Machine-learning estimates, not calculations

Interstitial carbon (Cᵢ) diffusion in zinc-blende InP (charge state +4) was studied in estimated r2SCAN meta-GGA, where its migration barrier equals 1.77 eV.

The Ag_Si-Fᵢ complex in alpha-quartz SiO₂ (space group P3₂21) was studied in ML-HSE06 hybrid DFT, where its binding energy (positive if they attract) (between neutral defects) equals 1.71 eV.

Within estimated HSE06 hybrid DFT, the Mnᵢ-Niᵢ complex in cubic BAs is found to have a binding energy (positive if they attract) (between neutral defects) of 0.32 eV.

The Li_Hf-Mg_Hf complex in monoclinic HfO₂ was studied in estimated HSE06 hybrid DFT, where its binding energy (positive if they attract) (Li_Hf(-1) + Mg_Hf(0) → Li_Hf–Mg_Hf(-1)) equals 1.2 eV.

O on As's site next to interstitial N in zinc-blende GaAs (space group F-43m) was studied in estimated HSE06 hybrid DFT, where its binding energy (positive if they attract) (O_As(+1) + N_i(0) → O_As–N_i(+1)) equals 1.06 eV.

Within ML-estimated r2SCAN meta-GGA, diffusion of the Mo_Si-V_Si complex in 4H-SiC (charge state +2) is found to have a migration barrier of 5.47 eV.

Within estimated HSE06 hybrid DFT, Mn on Ti's site next to Sc on Ti's site in rutile TiO2 (space group P42/mnm) (remark: shallow levels aren't counted) is found to have a transition level below conduction band (+1/0) of 2.91 eV.

Substitutional fluorine on the oxygen site next to vanadium in an interstitial position in α-Al₂O₃ (space group R-3c) was studied in ML-estimated HSE06 hybrid DFT (remark: shallow levels aren't counted), where its transition level above valence band (0/-1) equals 7.06 eV.

Within estimated HSE06 hybrid DFT, C on O's site next to Zn on Y's site in cubic Y2O3 (space group Ia-3) is found to have a binding energy (positive if they attract) (C_O(-1) + Zn_Y(-1) → C_O–Zn_Y(-2)) of 0.69 eV.

Within estimated HSE06 hybrid DFT, As on Zn's site next to Ga on Zn's site in wurtzite ZnO (space group P63mc) (remark: shallow levels aren't counted) is found to have a transition level above valence band (+3/+2) of 0.96 eV.

The Ge_Ga-V_O complex in monoclinic InGaZnO₄ (space group P2/m) (ordered alloy) was studied in surrogate HSE06 hybrid DFT, where its binding energy (positive if they attract) (Ge_Ga(+1) + v_O(+2) → Ge_Ga–v_O(+3)) equals -0.87 eV.

The Ag_Si-P_Si complex in diamond cubic Si was studied in surrogate HSE06 hybrid DFT, where its binding energy (positive if they attract) (Ag_Si(0) + P_Si(+1) → Ag_Si–P_Si(+1)) equals 0.68 eV.

Within ML-HSE06 hybrid DFT, the As_Se-Ta_W complex in 2H-WSe₂ (space group P6₃/mmc) is found to have a binding energy (positive if they attract) (As_Se(0) + Ta_W(-1) + h⁺ → As_Se–Ta_W(0)) of 0.22 eV.

Within estimated HSE06 hybrid DFT, the Hf_Be-Hᵢ complex in wurtzite BeO is found to have a binding energy (positive if they attract) (Hf_Be(-2) + H_i(-1) → Hf_Be–H_i(-3)) of 0.26 eV.

In on Hf's site next to interstitial Hf in HfZrO4 (space group Pc) (an ordered alloy) was studied in estimated HSE06 hybrid DFT (remark: shallow levels aren't counted), where its transition level below conduction band (+1/0) equals 0.97 eV.

The Be_W-Li_W complex in tungstenite (WS₂) (space group P6₃/mmc) was studied in surrogate HSE06 hybrid DFT, where its binding energy (positive if they attract) (Be_W(-2) + Li_W(-1) → Be_W–Li_W(-3)) equals 0.13 eV.